ML-r²SCAN+rVV10 predicts that Br<sub>2</sub>Hg (P4<sub>2</sub>/mnm) has a ΔE<sub>f</sub> of -0.5 eV/atom.

ML-r2SCAN gives amorphous SiO2/HfO2 with an oxide layer of 75% Pm and 25% Te (remark: a learned potential made the glass; this method failed a lab check; the HfO2 is largely crystalline) a Vth change of -0.53 V.

ML-r2SCAN gives O<sub>8</sub>SiY<sub>4</sub> (C2/m) a lattice contribution to the thermal conductivity at room temperature (directional average, single isotope per element, r2SCAN + BTE) of 3 W/(m K).

ML-r2SCAN gives (Ac,P)O<sub>x</sub>-inserted amorphous SiO<sub>2</sub>/HfO<sub>2</sub> (inserted cations: 50% Ac, 50% P) (remark: a learned potential made the glass; this method failed a lab check; the HfO2 is largely crystalline) a Vth change of -0.50 V.

ML-r²SCAN+rVV10 with HSE06 band edges gives a selenium vacancy in ordered RaTe<sub>0.5</sub>Se<sub>0.5</sub> (R-3m) (under the most favorable growth conditions for the defect) (remark: further charges may be stable) a defect formation energy at mid-gap of -0.8 eV.

ML-r2SCAN gives dilute-limit Rh incorporation in β-W a solution energy relative to the elemental solute of 0.0 eV.

an ML model of a dielectric-dependent hybrid with spin–orbit coupling predicts that the PbSnO<sub>3</sub>/SrSn<sub>0.25</sub>Hf<sub>0.75</sub>O<sub>3</sub> heterojunction, (001) orientation, at the in-plane lattice constant of LaScO<sub>3</sub> (remark: this method failed a lab check) has a valence band offset of the first layer with respect to the second layer of 1.1 eV.

ML-r²SCAN+U and HSE06 gives As<sub>3</sub>O<sub>8</sub>Si<sub>2</sub> (Pc) a static ε<sub>r</sub> of 5.4.

ML-r2SCAN predicts that Cu<sub>2</sub>GaInSc<sub>4</sub> (R-3m) has a bulk modulus B<sub>0</sub> of 87 GPa.

ML-r2SCAN predicts that amorphous tantalum silicon titanium oxynitride (Si/(Ta+Si+Ti) = 0.41, Ti/(Ta+Si+Ti) = 0.06, N/(N+O) = 0.1) (remark: a learned potential made the glass) has an estimated bandgap with tail states of 2.9 eV.

ML-r2SCAN gives Hf<sub>3</sub>O (I-4) a plasma frequency of 1.7 eV.

ML-r2SCAN gives SrAgAuSn2 (I-4m2) a modulus of rigidity (G) of 20 GPa.

ML-HSEsol predicts that YHfGe (I4/mmm) has an estimated band gap of 0.0 eV.

ML-r2SCAN gives a-Fe<sub>0.43</sub>P<sub>0.34</sub>B<sub>0.23</sub> (remark: a learned potential made the glass) a gravimetric density of 5.7 g cm⁻³.

ML-r2SCAN gives C<sub>11</sub>Mn<sub>2</sub>N<sub>4</sub>Si<sub>13</sub>(100) (Cmc2<sub>1</sub>) an ionization potential of 5.0 eV.

ML-r²SCAN+rVV10 with HSE06 band edges predicts that a film of rhombohedral CaCN<sub>2</sub>(11-20) on monoclinic SrNb<sub>2</sub>O<sub>6</sub>(010) has a valence band offset of the film with respect to the substrate of 2.0 eV.